Surrogate-model predictions

- rhombohedral LaAlO$_{3}$ (01$\bar{1}$2) deposited on Sr$_{2}$TiO$_{4}$ (001): ML-predicted r2SCAN+rVV10 separation work 1.13 J/m2
- TiSi$_{2}$ (111) [Fddd] deposited on MoP$_{2}$ (010): ML-predicted r2SCAN+rVV10 separation work 1.78 J/m2
- V$_{3}$B$_{4}$ (112) deposited on YCu$_{5}$ (11$\bar{2}$1): ML-predicted r2SCAN+rVV10 separation work 3.57 J/m2
- WN (10$\bar{1}$0) deposited on Cu$_{2}$O (110): ML-predicted r2SCAN+rVV10 (remark: this method failed a lab check: work of separation) separation work 1.4 J/m2